Estimates for ideal, clean interfaces

[ML-estimated r2SCAN+rVV10] Tl2PtCl6(100) covered by AlN(10-10): work of separation (WoS) = 0.55 J m⁻²
[ML-estimated r2SCAN+rVV10] CuPd(110)/Mg-terminated KMgF3(001) (cubic perovskite type) interface (remark: this method failed a lab check: a work of adhesion's change between two substrates): interfacial cleavage energy = 0.6 J m⁻²
[ML-estimated r2SCAN+rVV10] YOF(0001) covered by Bi2Ti4O11(201): work of separation (WoS) = 0.68 J m⁻²
[ML-estimated r2SCAN+rVV10] tetragonal MoO2(101) covered by Mo5Si3(101): work of separation (WoS) = 3.27 J m⁻²
[ML-estimated r2SCAN+rVV10] Pm-3m TiRu(111) on Pm-3m TbHg(100): work of separation (WoS) = 3.76 J m⁻²
[ML-estimated r2SCAN+rVV10] Ca2Si(001) covered by Fe3Al2Si4(010) (remark: this method failed a lab check: work of separation): work of separation (WoS) = 1.8 J m⁻²
[ML-estimated r2SCAN+rVV10] R-3m Bi(0001) on Ibam Ti6Ge5(011): work of separation (WoS) = 1.45 J m⁻²
[ML-estimated r2SCAN+rVV10] Pm-3m ThRh3(100) on F-43m LuNiSb(100) (remark: this method failed a lab check: work of separation): work of separation (WoS) = 3.59 J m⁻²
[ML-estimated r2SCAN+rVV10] Fm-3m KI(100) on Fd-3m Lu2Ti2O7(100): work of separation (WoS) = 0.64 J m⁻²
[ML-estimated r2SCAN+rVV10] Fd-3m LuIr2(110) on Pm-3m LaZn(110): work of separation (WoS) = 3.76 J m⁻²
[ML-estimated r2SCAN+rVV10] Na(110) covered by Nb2B3(010): work of separation (WoS) = 1.32 J m⁻²
[ML-estimated r2SCAN+rVV10] Zn2PN3(100) covered by YB2(10-11) (remark: this method failed a lab check: work of separation): work of separation (WoS) = 1.71 J m⁻²
[ML-estimated r2SCAN+rVV10] Pm-3m NbIr3(100) on I4/mmm In(101): work of separation (WoS) = 3.78 J m⁻²
[ML-estimated r2SCAN+rVV10] Mg(0001)/Y-terminated YB2(11−21) (aluminium diboride type) interface (remark: this method has passed no lab check, and failed one on pairs that react): interfacial cleavage energy = 1.27 J m⁻²
[ML-estimated r2SCAN+rVV10] Nb3Ge(100) covered by Ra(100): work of separation (WoS) = 1.8 J m⁻²
[ML-estimated r2SCAN+rVV10] monoclinic MoO2(010) covered by Fe3Al(100): work of separation (WoS) = 2.98 J m⁻²
[ML-estimated r2SCAN+rVV10] Ba4Ta2O9(10-12) covered by Ti3B4(001) (remark: this method failed a lab check: work of separation): work of separation (WoS) = 1.11 J m⁻²
[ML-estimated r2SCAN+rVV10] MgF2(101) covered by Nb(100) (remark: this method failed a lab check: work of separation): work of separation (WoS) = 0.85 J m⁻²
[ML-estimated r2SCAN+rVV10] Pm-3m PdCu3(100) on Fm-3m Ag(111): work of separation (WoS) = 2.89 J m⁻²
[ML-estimated r2SCAN+rVV10] Pd(111)/GaN(11−20) (wurtzite type) interface (remark: this method failed its lab check): interfacial cleavage energy = 2.26 J m⁻²
[ML-estimated r2SCAN+rVV10] Ar(111) covered by P(010): work of separation (WoS) = 0.15 J m⁻²
[ML-estimated r2SCAN+rVV10] TiAlN2(110) [rock salt (100)] covered by TaMoN(001): work of separation (WoS) = 3.05 J m⁻²
[ML-estimated r2SCAN+rVV10] BAsO4(100) covered by CaCN2(01-12): work of separation (WoS) = 0.52 J m⁻²
[ML-estimated r2SCAN+rVV10] Sr2Si(001) covered by GaAs(100): work of separation (WoS) = 1.46 J m⁻²
[ML-estimated r2SCAN+rVV10] Pmmn Ag3Sn(100) on Pmn21 Cu2HgSiSe4(010) (remark: this method failed a lab check: work of separation): work of separation (WoS) = 0.64 J m⁻²
[ML-estimated r2SCAN+rVV10] AlGaAs2(100) [zincblende (110)] covered by t-HfO2(100): work of separation (WoS) = 1.35 J m⁻²
[ML-estimated r2SCAN+rVV10] Fm-3m TaC(100) on P21/c TaON(100) (remark: this method failed a lab check: work of separation): work of separation (WoS) = 1.32 J m⁻²
[ML-estimated r2SCAN+rVV10] BaPdS2(110) covered by cubic SrZrO3(110): work of separation (WoS) = 0.81 J m⁻²
[ML-estimated r2SCAN+rVV10] Fm-3m Pd(110) on I4/m Ta4N5(001): work of separation (WoS) = 2.9 J m⁻²
[ML-estimated r2SCAN+rVV10] K2Se(110) covered by NiSi2(110) (remark: this method failed a lab check: work of separation): work of separation (WoS) = 0.66 J m⁻²
[ML-estimated r2SCAN+rVV10] Cu3VS4(110) covered by GaSb(110): work of separation (WoS) = 0.73 J m⁻²
[ML-estimated r2SCAN+rVV10] PbTe(100) covered by Si2CN4(100): work of separation (WoS) = 0.46 J m⁻²